Machine-learning estimates, not calculations

formula & symmetry & case & method & remark & result \\
\hline
wurtzite GaN & P63mc & Hf substituting for Ga and Ga substituting for N on neighbouring sites & ML-predicted HSE06 & - & binding energy with pair and constituents neutral 1.51 eV \\
polar orthorhombic HfO2 & - & tantalum atom occupying a hafnium site next to tungsten at a hafnium site & ML-HSE06 & shallow levels aren't counted & transition level above valence band (-4/-5) 5.62 eV \\
4H-SiC & P63mc & nearest-neighbor pair of N replacing a Si atom and Be substituting for C & ML-predicted HSE06 & shallow levels aren't counted & ε(0/-1) referenced to the valence band edge 1 eV \\
2H-WSe2 & P63/mmc & Sr substituting for W and one Zn atom in place of a host W atom side by side & surrogate HSE06 & - & binding energy evaluated at the conduction band's bottom -0.88 eV \\
diamond (C) & - & Al on the C sublattice immediately neighbouring the Cu_i defect & ML-HSE06 & - & association energy for Al_C(-1) + Cu_i(-1) → Al_C–Cu_i(-2) -0.1 eV \\
La2O3 & - & interstitially diffusing Pd, q = 0, hexagonal & estimated r2SCAN & - & migration barrier 0.68 eV \\
In0.5Ga0.5As, with In and Ga in alternate (001) planes (the real alloy is mostly random) & - & mobile interstitial B with charge -1 & ML-estimated HSE06 & - & migration enthalpy 1.08 eV \\
Al2O3 & - & interstitially diffusing Sb [+1], θ-phase & ML-r2SCAN & - & energy barrier for diffusion (excluding formation) 0.52 eV \\
β-Si3N4 & - & K occupying one Si site as a nearest neighbour of Ga substituting for Si & surrogate HSE06 & - & complex binding energy with E_F at mid-gap -0.99 eV \\
cubic Y2O3 & Ia-3 & B_Y-K_i pair & ML-predicted HSE06 & - & binding energy (attraction positive) for B_Y(+1) + K_i(+1) → B_Y–K_i(+2) 0.62 eV \\
cubic GaAs & F-43m & migration of the vanadium interstitial, zinc-blende, neutral charge state & estimated r2SCAN meta-GGA & - & migration barrier 1.23 eV \\
Hf0.5Zr0.5O2 in hafnia's polar orthorhombic form, with Hf and Zr in alternate (001) planes & - & Zn_Zr-V_O complex & ML-estimated HSE06 & - & pair binding energy at total charge +2 1.36 eV \\
zinc-blende AlAs & - & complex of one F atom in an interstitial position and Te occupying one As site at nearest-neighbour separation & ML-predicted HSE06 & - & binding energy (positive if they attract) (Te_As(+1) + F_i(+1) → Te_As–F_i(+2)) -0.32 eV \\
β-Ga2O3 & - & Be_Ga-N_i pair & ML-predicted HSE06 & - & fixed-charge binding energy for Be_Ga(0) + N_i(+2) → Be_Ga–N_i(+2) 1.49 eV \\
diamond cubic Si & - & Pd on Si's site next to Zn on Si's site & surrogate HSE06 & - & binding energy (positive if they attract) (Fermi level at the conduction band's bottom) 0.55 eV \\
bixbyite In2O3 & - & complex of Na replacing an In atom and a missing In atom & estimated HSE06 & shallow levels aren't counted & thermodynamic 0/-1 level above the valence band 1.39 eV \\
SiGe & F-43m & Au migration by the interstitial mechanism, ordered zinc-blende, charge 0 & ML-predicted r2SCAN & - & long-range migration barrier 0.48 eV \\
α-SnO & - & Li_Sn-Na_Sn pair & estimated HSE06 & - & charge-neutral pair binding energy 0.24 eV \\
bulk 2H-MoS2 & - & complex of O occupying one S site and one Cr atom in an interstitial position at nearest-neighbour separation & ML-estimated HSE06 & - & binding energy for E_F pinned at mid-gap 0.12 eV \\
B4 ZnO & - & complex of the V_Zn defect and Ge occupying one Zn site at nearest-neighbour separation & ML-predicted HSE06 & - & binding energy (positive if they attract) (between neutral defects) 5.2 eV \\
monoclinic ZrO2 & - & Cu on the Zr site next to Mg replacing a Zr atom & ML-predicted HSE06 & shallow levels aren't counted & -4/-5 level, VBM-referenced 3.52 eV \\
zinc-blende GaP & F-43m & carbon replacing a phosphorus atom paired with a V_Ga vacancy & ML-estimated HSE06 & - & stabilization energy of the pair in C_P(-1) + v_Ga(-2) → C_P–v_Ga(-3) -0.58 eV \\
periclase (MgO) & - & Zn_Mg-H_i complex & ML-predicted HSE06 & - & binding energy associated with Zn_Mg(0) + H_i(+1) → Zn_Mg–H_i(+1) 0.42 eV \\
AlN & - & interstitial Pd atom carrying total charge +1, wurtzite & surrogate r2SCAN & - & kinetic barrier to long-range diffusion 1.08 eV \\